Within ML-HSE06, the Sc3GaO6 (110) surface in Ia-3 (from the bulk band edges) is found to have an ionization energy of 6.82 eV.
Within ML-r²SCAN+rVV10, the CsCdSnAs2 (001) surface in P-1 (from the bulk band edges) is found to have an ionization energy of 2.34 eV.
the Mg3Nb2O8 (001) surface in Cmce (from the bulk band edges) was studied in ML-HSE06, where its ionization energy equals 8.30 eV.
the CaFeO2 (110) surface in P-421m (from the bulk band edges) was studied in ML-r²SCAN+U, where its ionization energy equals 4.79 eV.
Within ML-HSE06, the ordered In0.5Al0.5Sb (110) surface in I-42d (from the bulk band edges) is found to have an ionization energy of 5.02 eV.
the bismuth diselenide (110) surface in C2/c (from the bulk band edges) was studied in ML-HSE06, where its ionization energy equals 5.30 eV.
Within ML-r2SCAN, the Mg2ThSiN4 (01-12) surface in P3121 (from the bulk band edges) is found to have an ionization energy of 4.27 eV.
Within ML-HSE06, the BTe (0001) surface in R-3m (from the bulk band edges) is found to have an ionization energy of 4.79 eV.
Within ML-r²SCAN+U, the magnesium molybdate (101) surface in Pnma (from the bulk band edges) is found to have an ionization energy of 8.04 eV.
the AgSn2(TaO4)3 (10-14) surface in R-3c (from the bulk band edges) was studied in ML-r2SCAN, where its ionization energy equals 7.07 eV.
The (010) surface of Ca3P14 in P21/c (from the bulk band edges) was studied in ML-HSE06, where its ionization energy equals 5.17 eV.
Within ML-HSE06, the Cs4MnAs2Se8 (-111) surface in P-1 (from the bulk band edges) is found to have an ionization energy of 4.74 eV.
Within ML-r2SCAN, the LiYO2 (110) surface in C2/c (from the bulk band edges) is found to have an ionization energy of 5.17 eV.
The (01-1) surface of LaYScAlO6 in P-1 (from the bulk band edges) was studied in ML-r2SCAN, where its ionization energy equals 6.50 eV.
Within ML-HSE06, the Mg2Ge3O8 (211) surface in P4332 (from the bulk band edges) is found to have an ionization energy of 8.94 eV.
Within ML-HSE06, the Ca2NbN3 (010) surface in Cmc21 (from the bulk band edges) is found to have an ionization energy of 3.92 eV.